1. Ir3Cd on amorphous Al2O3: ML-r²SCAN (remark: a learned potential made the glass) work of adhesion Wad for rigid separation 1.05 J/m^2
2. largely disordered Ca3Mo on amorphous HfO2 with 2 O/nm² between them: ML-r²SCAN (remark: a learned potential made the glass) work of adhesion Wad for rigid separation 3.39 J/m^2
3. largely disordered AlPt on amorphous Al2O3: ML-r²SCAN (remark: a learned potential made the glass) work of adhesion Wad for rigid separation 2.19 J/m^2
4. TlLu on amorphous ZrO2: ML-r²SCAN (remark: a learned potential made the glass) work of adhesion Wad for rigid separation 3.20 J/m^2
5. largely disordered LuPt on an a-HfO2 substrate, interfacial oxygen 2 nm⁻²: ML-r²SCAN (remark: a learned potential made the glass) work of adhesion Wad for rigid separation 4.04 J/m^2
6. PbV on an a-Al2O3 substrate, interfacial oxygen 4.5 nm⁻²: ML-r²SCAN (remark: a learned potential made the glass) work of adhesion Wad for rigid separation 1.51 J/m^2
7. crystalline TiN on an a-Al2O3 substrate: ML-r²SCAN (remark: a learned potential made the glass) work of adhesion Wad for rigid separation 1.28 J/m^2
8. Pd3Sr on an a-HfSiO4 substrate: ML-r²SCAN (remark: a learned potential made the glass) work of adhesion Wad for rigid separation 1.50 J/m^2
9. Pt3N on an a-SiO2 substrate: ML-r²SCAN (remark: a learned potential made the glass) work of adhesion Wad for rigid separation 0.53 J/m^2
10. largely disordered AlTc on amorphous Al2O3: ML-r²SCAN (remark: a learned potential made the glass) work of adhesion Wad for rigid separation 2.30 J/m^2
11. crystalline NiRh on an a-Al2O3 substrate, interfacial oxygen 2 nm⁻²: ML-r²SCAN (remark: a learned potential made the glass) work of adhesion Wad for rigid separation 1.52 J/m^2
12. Zr3Tl on an a-Al2O3 substrate: ML-r²SCAN (remark: a learned potential made the glass) work of adhesion Wad for rigid separation 1.81 J/m^2
13. crystalline Pt3Hf on an a-SiO2 substrate: ML-r²SCAN (remark: a learned potential made the glass) work of adhesion Wad for rigid separation 1.43 J/m^2
14. Fe3Ru on an a-Al2O3 substrate: ML-r²SCAN (remark: a learned potential made the glass) work of adhesion Wad for rigid separation 1.80 J/m^2
15. Cr3Tc on an a-Al2O3 substrate: ML-r²SCAN (remark: a learned potential made the glass) work of adhesion Wad for rigid separation 2.46 J/m^2
16. crystalline Al3Ru on an a-HfSiO4 substrate: ML-r²SCAN (remark: a learned potential made the glass) work of adhesion Wad for rigid separation 1.39 J/m^2
17. crystalline Tc3RuC4 on amorphous ZrO2 with 4.5 O/nm² between them: ML-r²SCAN (remark: a learned potential made the glass) work of adhesion Wad for rigid separation 2.96 J/m^2
18. Rh3Nb on an a-HfO2 substrate: ML-r²SCAN (remark: a learned potential made the glass) work of adhesion Wad for rigid separation 2.18 J/m^2
19. crystalline Mo3Rh on an a-HfO2 substrate, interfacial oxygen 7 nm⁻²: ML-r²SCAN (remark: a learned potential made the glass) work of adhesion Wad for rigid separation 2.55 J/m^2
20. crystalline Al3Ca on an a-HfO2 substrate: ML-r²SCAN (remark: a learned potential made the glass) work of adhesion Wad for rigid separation 2.15 J/m^2
21. W3Pt on amorphous HfSiO4: ML-r²SCAN (remark: a learned potential made the glass) work of adhesion Wad for rigid separation 1.55 J/m^2
22. crystalline Pd on an a-Al2O3 substrate: ML-r²SCAN (remark: a learned potential made the glass) work of adhesion Wad for rigid separation 0.98 J/m^2
23. Pt3Ir on an a-HfSiO4 substrate, interfacial oxygen 7 nm⁻²: ML-r²SCAN (remark: a learned potential made the glass) work of adhesion Wad for rigid separation 1.04 J/m^2
24. MgW on amorphous HfO2: ML-r²SCAN (remark: a learned potential made the glass) work of adhesion Wad for rigid separation 2.02 J/m^2
25. largely disordered Zn3Al on an a-ZrO2 substrate, interfacial oxygen 2 nm⁻²: ML-r²SCAN (remark: a learned potential made the glass) work of adhesion Wad for rigid separation 2.67 J/m^2
26. crystalline TiWC2 on an a-ZrO2 substrate: ML-r²SCAN (remark: a learned potential made the glass) work of adhesion Wad for rigid separation 1.63 J/m^2
27. CoW on an a-HfO2 substrate, interfacial oxygen 4.5 nm⁻²: ML-r²SCAN (remark: a learned potential made the glass) work of adhesion Wad for rigid separation 2.90 J/m^2
28. crystalline NbTiN2 on an a-HfSiO4 substrate, interfacial oxygen 4.5 nm⁻²: ML-r²SCAN (remark: a learned potential made the glass) work of adhesion Wad for rigid separation 2.83 J/m^2
29. crystalline TaN on an a-ZrO2 substrate, interfacial oxygen 7 nm⁻²: ML-r²SCAN (remark: a learned potential made the glass) work of adhesion Wad for rigid separation 3.88 J/m^2
30. crystalline Ta3ZrN4 on amorphous HfSiO4 with 7 O/nm² between them: ML-r²SCAN (remark: a learned potential made the glass) work of adhesion Wad for rigid separation 3.00 J/m^2
31. TaPd on an a-HfO2 substrate: ML-r²SCAN (remark: a learned potential made the glass) work of adhesion Wad for rigid separation 2.37 J/m^2
32. LaRh on an a-ZrO2 substrate: ML-r²SCAN (remark: a learned potential made the glass) work of adhesion Wad for rigid separation 3.12 J/m^2